Machine-learning estimates for known or invented materials

[ML-DFT-PBEsol] lead bismuth tin telluride Pb₅Bi₄Sn₂Te₁₃ (space group P-1): G-modulus = 20 GPa
[ML-DFT (r2SCAN)] barium zinc nitride Ba₂ZnN (space group P-1): G-modulus = 9 GPa